A fitted model's guesses for possibly hypothetical materials

| Crystal | Symmetry | Method | Result |
|---|---|---|---|
| monoclinic La3Pt5Te6 | Pm | ML-r²SCAN | plasma frequency ω_p 2.1 eV |
| cubic BaMn2O | Fd-3m | ML-r2SCAN+rVV10 | plasma frequency ω_p 1.9 eV |
| La2AsN4 | Pnma | ML-r²SCAN | plasma frequency ω_p 1.4 eV |
| tetragonal CaWGaIr | P4mm | ML-r²SCAN | plasma frequency ω_p 3.2 eV |
| triclinic Ni3GaGe | P-1 | ML-r²SCAN | plasma frequency ω_p 4.1 eV |
| Sc5NbC5 | R-3m | ML-r²SCAN | plasma frequency ω_p 2.1 eV |
| monoclinic Ho2Ni2Cu | C2/c | ML-r²SCAN | plasma frequency ω_p 2.9 eV |
| monoclinic Pd3AuBi | P2_1/m | ML-r²SCAN | plasma frequency ω_p 4.4 eV |
| rhombohedral ZrSc2C2 | R-3 | ML-r2SCAN, from the Fermi surface | directionally averaged Drude plasma energy 2.8 eV |
| tetragonal CuAg3Au2O2 | I4/mmm | ML-r²SCAN | plasma frequency ω_p 2.9 eV |
| orthorhombic Ca2MgSn5 | Pbam | ML-r²SCAN | plasma frequency ω_p 5.3 eV |
| tetragonal Y2Ni3ZnAl4 | P-4m2 | ML-r²SCAN | plasma frequency ω_p 4.9 eV |
| BaLa2Zr2In2 | R-3m | ML-r²SCAN | plasma frequency ω_p 2.1 eV |
| monoclinic La2MnAl3Si5Ni8 | C2/m | ML-r²SCAN | plasma frequency ω_p 2.5 eV |
| Sr3Bi10Pb3Au7 | P4/mmm | ML-r²SCAN | plasma frequency ω_p 3.5 eV |
| rhombohedral BaV21Co4Ge5 | R3 | ML-r²SCAN | plasma frequency ω_p 1.6 eV |
| rhombohedral Sc3MgNi4 | R-3m | ML-r²SCAN | plasma frequency ω_p 5.4 eV |
| Sr2Ni4InGe3 | P-4m2 | ML-r²SCAN | plasma frequency ω_p 4.4 eV |
| Ti6GaTe2 | P-62m | ML-r²SCAN | plasma frequency ω_p 1.7 eV |
| trigonal LuZr2N3 | P-3m1 | ML-r²SCAN | plasma frequency ω_p 6.4 eV |
| orthorhombic UCr6Mo9P16 | Pmmn | ML-r²SCAN | plasma frequency ω_p 1.4 eV |
| rhombohedral Au2Bi2Pd | R-3m | ML-r2SCAN+rVV10 | plasma frequency ω_p 6.9 eV |
| tetragonal Si2ZnAuN | P4/mmm | ML-r²SCAN | plasma frequency ω_p 4.4 eV |
| tetragonal Sr3Ca3Co6Ge5N6 | I4/mmm | ML-r²SCAN | plasma frequency ω_p 1.9 eV |
| tetragonal Au4Al5 | I4/mmm | ML-r²SCAN | plasma frequency ω_p 6.1 eV |
| orthorhombic Sr2Rh3Sb4 | Fmmm | ML-r²SCAN | plasma frequency ω_p 2.6 eV |
| Nd5AsS4 | I4/mmm | ML-r²SCAN | plasma frequency ω_p 5.4 eV |
| trigonal MgCoIrCO | P3 | ML-r²SCAN | plasma frequency ω_p 2.8 eV |
| orthorhombic SrBi2F11 | Ibam | ML-r²SCAN | plasma frequency ω_p 1.3 eV |
| Mg2Ni3Sn4Ru2Rh4 | Pmmm | ML-r²SCAN | plasma frequency ω_p 3.2 eV |
| orthorhombic ScZnAg4 | Cmmm | ML-r²SCAN | plasma frequency ω_p 5.1 eV |
| tetragonal Ba2RhPd4Fe3 | P-4m2 | ML-r²SCAN | plasma frequency ω_p 2.7 eV |